Crystal	Symmetry	System	Theory	Remark	Result
Co₂YBi₃O	Fd3̄m	-	ML-GGA-PBEsol	-	formation energy -0.63 eV/atom
P63/mmc InSe(0001) on Fm-3m HgF2(100)	-	-	ML-r2SCAN+rVV10	this method failed a lab check	work of separation 0.53 J/m²
MgY on Si(110)	-	-	ML-r2SCAN with HSE06 band edges	this method failed a lab check	electron barrier 0.36 eV
MoCdTeO₆	P4̄2₁m	N_O center, at the chemical potential limit most favorable to the defect	ML-r2SCAN+rVV10 with HSE06 band edges	further charges may be stable	formation energy with Fermi level in mid gap 3.22 eV
Cu₂CaO₃	C2/c	V_O center	ML-DD-RSH-CAM	further charges may be stable	transition level above valence band (+1/0) 1.88 eV
CaMoO₄	I4₁/a	(110)-oriented surface, from the bulk band edges	ML-r²SCAN	-	ionization potential 7.85 eV
AlNpRb₃K₃O₈	C2/m	-	ML-HSE06	-	electronic permittivity 2.80
SrFe3CoCl3F7	P-31m	-	ML-HSE06	-	electronic permittivity 2.59
ScLa₂	P6/mmm	(112̄0)-oriented surface	ML-r2SCAN+rVV10	-	work function 3.23 eV
CrTaSc	Imma	-	ML-r²SCAN	-	bulk modulus 95 GPa
Mo₃C₂	Immm	-	ML-r²SCAN	-	bulk modulus 310 GPa
orthorhombic MgTi₂O₅(110) on a cubic CdTe(110) substrate	-	-	ML-r2SCAN+rVV10	this method failed a lab check	work of separation 0.31 J/m²
HgNaB₅O₉	P2₁/c	Mn_B center	ML-r2SCAN with HSE06 band edges	further charges may be stable	transition level above valence band (0/-1) 3.15 eV
PbHfO₃/BaZrO₃ heterojunction (substrate: Y₀.₅Bi₀.₅ScO₃(001))	-	-	an ML model of a dielectric-dependent hybrid with spin–orbit coupling	this method failed a lab check	electron barrier from the first layer into the second 0.84 eV
Sn₂Co₃Lu₃Ge₅	P6̄2m	-	ML-r²SCAN	-	shear modulus 58 GPa
AlPtTa₆	Pm3̄	(110)-oriented surface	ML-r²SCAN	-	work function 4.12 eV
ordered HgIn₀.₅Ga₀.₅AlSe₄	P4̄	-	ML-HSE06+D3	-	formation energy -0.68 eV/atom
Sc₁₇Tm₂	R3̄m	-	ML-r²SCAN	-	plasma frequency 1.69 eV
ScSb₂Te	P6₃mc	(0001)-oriented surface	ML-r2SCAN+rVV10	-	surface energy 0.22 J/m2
SnZn₃Sr₃	C2/m	-	ML-r²SCAN	-	plasma frequency 2.47 eV
CaZn4Sn	F-43m	-	ML-r²SCAN	-	predicted band gap 0.00 eV
CoZr₃N	Cmcm	-	ML-r²SCAN	-	plasma frequency 2.45 eV
W₇TaK₈O₂₄	Pm3̄m	-	ML-r²SCAN	-	formation energy -2.41 eV/atom
hexagonal Cr₂AlC(0001) contact to trigonal MgBe₂N₂(101̄1)	-	-	ML-r2SCAN+rVV10 with HSE06 band edges	this method failed a lab check	electron barrier 3.00 eV